Surrogate-model predictions

With ML-estimated r²SCAN+rVV10, we obtain for rhombohedral GeTe (11-20) on tetragonal BaZrN2 (001) a separation work of 0.6 J/m^2. With ML-estimated r²SCAN+rVV10, we obtain for tetragonal Ba2OTe (001) on rhombohedral AlF3 (10-14) a separation work of 0.4 J/m^2. With ML-estimated r²SCAN+rVV10, we obtain for ilmenite-type CaSnO3 (01-12) on cubic CsF (110) a separation work of 0.8 J/m^2. With ML-estimated r²SCAN+rVV10, we obtain for orthorhombic PtSi (011) on tetragonal ThOTe (001) (remark: this method failed a lab check: work of separation) a separation work of 0.6 J/m^2.